Estimated by a model fitted to DFT

formula  case  theory  remark  (2+/1+) level relative to the valence band maximum [eV]
ferroelectric orthorhombic HfO₂  Mg(Hf)–Feᵢ pair  ML-predicted HSE06  shallow levels aren't counted  1.3